Values estimated by a neural network for possibly hypothetical materials (not first-principles results).

Q: What does ML-r2SCAN give for AuNi5Zn6 in Cmmm, orthorhombic?
A: The incompressibility is 165 GPa.

Task: estimate the ML-r2SCAN+rVV10 with HSE06 band edges result for tetragonal InGaAs2 (001) [zincblende (100)] grown on tetragonal ZnSnAs2 (110).
Answer: band offset VBM(film) − VBM(substrate) 0.06 eV

Task: estimate the ML-HSE06 result for zinc fluoride(102) in P4_2/mnm, tetragonal (from the bulk band edges).
Answer: E_vac − E_VBM 10.11 eV

Task: estimate the ML-HSE06 result for Cu2MgO8V2 in C2/m, monoclinic.
Answer: estimated energy band gap 3.62 eV

Task: estimate the ML-r2SCAN and HSE06 result for potassium copper trichloride in I4/mcm, tetragonal.
Answer: low-frequency dielectric constant 7.8

Task: estimate the ML-r2SCAN+rVV10 result for B9C2F16N in P2_1, monoclinic.
Answer: average electron effective mass 2.17 m₀

Task: estimate the ML-r2SCAN+rVV10 result for Br2O2Pb4S(001) in C2/m, monoclinic.
Answer: E_vac − E_VBM 5.89 eV

Task: estimate the ML-r2SCAN+rVV10 result for amorphous Al95Zr5 at 2.368 g/cm³ (remark: a learned potential made the glass).
Answer: ΔE_f 0.10 eV/atom

Q: What does ML-r2SCAN+rVV10 give for amorphous Si22.7Al13.6Li3.6O45.1N15 (remark: a learned potential made the glass)?
A: The ΔE_f is -2.49 eV/atom.

Task: estimate the ML-r2SCAN result for CdS (0001) contacted by MoIr.
Answer: specific interfacial energy 1.22 J m-2

Task: estimate the ML-HSE06 result for Zn-site Li in Cd2SSe2Zn in Cmc2_1, orthorhombic (remark: further charges may be stable).
Answer: (+1/0) donor level above the valence band 0.03 eV

Task: estimate the ML-HSE06 result for F6HgSr2 in Cmce, orthorhombic.
Answer: estimated energy band gap 4.98 eV

Q: What does ML-r2SCAN give for B4N17Ti14W4 in P-3m1, trigonal?
A: The incompressibility is 318 GPa.

Q: What does ML-r2SCAN give for a neutral Rh vacancy in Fe3Rh4 in R-3 (Rh-rich)?
A: The E_f is 1.55 eV.

Q: What does ML-r2SCAN with HSE06 band edges give for Ga2AsP (001) contacted by ZrTe3 (remark: this method failed a lab check)?
A: The electron barrier height is 1.13 eV.

Q: What does ML-r2SCAN with HSE06 band edges give for La-site Zr in Ac2La2NbO10Ru in C2/m, monoclinic (remark: further charges may be stable)?
A: The (+1/0) donor level above the valence band is 1.76 eV.

Q: What does ML-r2SCAN with hybrid band edges give for an amorphous Y0.6Zr0.4O1.46N0.16/InAs stack (remark: a learned potential made the glass; this method failed a lab check)?
A: The electron injection barrier is 2.97 eV.

Task: estimate the ML-r2SCAN result for HfLuN4Nb(110) in Cmc2_1, orthorhombic.
Answer: E_vac − E_VBM 4.72 eV

Task: estimate the ML-r2SCAN+rVV10 result for K2Rb2Sn2Te6Ti in P1, triclinic.
Answer: incompressibility 13.9 GPa

Q: What does ML-r2SCAN give for crystalline NbZrN2 on amorphous Al2O3 (remark: a learned potential made the glass; this method failed a lab check)?
A: The WF_eff is 4.08 eV.

Task: estimate the ML-r2SCAN+rVV10 result for Ta8Tc in I4/mmm, tetragonal.
Answer: enthalpy of formation -0.11 eV/atom

Task: estimate the ML-r2SCAN result for BGa4Pt2Sn2 in I4/mmm, tetragonal.
Answer: plasma energy ħω_p 5.31 eV

Q: What does an ML model of the study of adsorption in HSE06 (starting from r2SCAN's structures) give for GeNiRu14(101) in P4/mmm, tetragonal?
A: The DFT-HSE06 adsorption energy of atomic sulfur is -2.58 eV.

Task: estimate the ML-r2SCAN with HSE06 band edges result for Si (111) contacted by LaIr5 (remark: this method failed a lab check).
Answer: electron barrier height 0.56 eV